At the ML-r2SCAN meta-GGA level, AlNi4La2Si3 (P-4m2) shows an ε2 at 1 eV excluding the intraband (Drude) term of 24.8.
At the ML-r2SCAN meta-GGA level, Cd4Si2Ni5Bi3Au (Cm) shows an ε2 at 1 eV excluding the intraband (Drude) term of 33.5.
At the ML-r2SCAN meta-GGA level, Ba2CuMg (P4/mmm) shows an ε2 at 1 eV excluding the intraband (Drude) term of 14.0.
According to ML-r2SCAN meta-GGA, In10Pu2Lu3 (R32) has an ε2 at 1 eV excluding the intraband (Drude) term of 48.9.
At the ML-r2SCAN meta-GGA level, Fe3Pt4Ca2 (Cmce) shows an ε2 at 1 eV excluding the intraband (Drude) term of 40.0.
According to ML-r2SCAN meta-GGA, Pd3IrAl6Mn2 (Pmmn) has an ε2 at 1 eV excluding the intraband (Drude) term of 31.8.
At the ML-r2SCAN meta-GGA level, Pt9Hg2Fe3Pr2 (I4/mmm) shows an ε2 at 1 eV excluding the intraband (Drude) term of 37.5.
At the ML-r²SCAN+rVV10 level, TiBaTe3 (P21/m) shows an ε2 at 1 eV excluding the intraband (Drude) term of 8.2.
At the ML-r²SCAN+rVV10 level, DyTe5IrRh (Fm-3m) shows an ε2 at 1 eV excluding the intraband (Drude) term of 14.4.
According to ML-r2SCAN meta-GGA, LiInSn (F-43m) has an ε2 at 1 eV excluding the intraband (Drude) term of 13.3.
At the ML-r2SCAN meta-GGA level, RhAg4Ga5 (P4/mmm) shows an ε2 at 1 eV excluding the intraband (Drude) term of 39.2.
According to ML-r2SCAN meta-GGA, ScHfAl2 (P4/mmm) has an ε2 at 1 eV excluding the intraband (Drude) term of 25.6.
At the ML-r2SCAN meta-GGA level, HfLa3Zn4 (P4/mmm) shows an ε2 at 1 eV excluding the intraband (Drude) term of 36.1.
According to ML-r2SCAN meta-GGA, CoZnPd2Sr (I-4m2) has an ε2 at 1 eV excluding the intraband (Drude) term of 34.6.
According to ML-r²SCAN+rVV10, RuY4La3I6 (Cmmm) has an ε2 at 1 eV excluding the intraband (Drude) term of 9.0.
According to ML-r2SCAN meta-GGA, VAl (Pmma) has an ε2 at 1 eV excluding the intraband (Drude) term of 28.1.
According to ML-r2SCAN meta-GGA, Sc3Rh5Si2 (P4/mbm) has an ε2 at 1 eV excluding the intraband (Drude) term of 30.7.
At the ML-r2SCAN meta-GGA level, Al5PdRb (P4/mmm) shows an ε2 at 1 eV excluding the intraband (Drude) term of 22.5.
According to ML-r2SCAN meta-GGA, TbTaAs (Pnma) has an ε2 at 1 eV excluding the intraband (Drude) term of 21.5.
At the ML-r2SCAN meta-GGA level, Al3BaMn2Zr3 (P-62m) shows an ε2 at 1 eV excluding the intraband (Drude) term of 32.6.
According to ML-r2SCAN meta-GGA, Ag3CaSi2 (Cmmm) has an ε2 at 1 eV excluding the intraband (Drude) term of 17.9.
At the ML-r2SCAN meta-GGA level, Al3CuTc2Zr3 (P-62m) shows an ε2 at 1 eV excluding the intraband (Drude) term of 39.7.
According to ML-r2SCAN meta-GGA, ZnCu4Li (P-1) has an ε2 at 1 eV excluding the intraband (Drude) term of 22.4.
At the ML-r2SCAN meta-GGA level, LaSr6Ba2Ge12 (P-3) shows an ε2 at 1 eV excluding the intraband (Drude) term of 13.2.
According to ML-r2SCAN meta-GGA, Au4Ga2CuLa (P4/mmm) has an ε2 at 1 eV excluding the intraband (Drude) term of 39.4.
At the ML-r2SCAN meta-GGA level, Ni4Sc3B4C3 (I4/mmm) shows an ε2 at 1 eV excluding the intraband (Drude) term of 24.4.
At the ML-r2SCAN meta-GGA level, Sr7LaGe12Pd4 (Imm2) shows an ε2 at 1 eV excluding the intraband (Drude) term of 21.9.
According to ML-r2SCAN meta-GGA, SnGaPtPd (F-43m) has an ε2 at 1 eV excluding the intraband (Drude) term of 16.8.
At the ML-r2SCAN meta-GGA level, Sr8Cu3Ni4Ru (Amm2) shows an ε2 at 1 eV excluding the intraband (Drude) term of 23.8.
According to ML-r2SCAN meta-GGA, YNb6Sn6 (C2221) has an ε2 at 1 eV excluding the intraband (Drude) term of 37.8.
At the ML-r2SCAN meta-GGA level, SeTh2LaZn4 (R-3m) shows an ε2 at 1 eV excluding the intraband (Drude) term of 39.5.
According to ML-r2SCAN meta-GGA, Ni3Bi (I4/mmm) has an ε2 at 1 eV excluding the intraband (Drude) term of 44.1.